Estimates, from a fitted model

For each compound: ML-estimated ionization energy [electron-volts]; ML-estimated highest phonon frequency [wavenumbers]; ML-estimated linear thermal expansion coefficient [×10⁻⁶ K⁻¹]; ML-estimated melting point [kelvins]
BaBe2P2 (I4/mmm): 3.90 570 12 1900
Ba3HfSe11Ti3: 5.11 300 18 1400
Ag0.04H8Au0.96C2S2BrN4: 6.70 3300 27 460
F9K3Sb2: 7.38 520 31 720
As2La2P2Zn3: 4.56 300 12 1600
PPdS3: 6.25 640 15 820
BeGeH6I3N3: 6.07 2700 23 660
H5GeCN2Cl3: 7.39 3000 28 410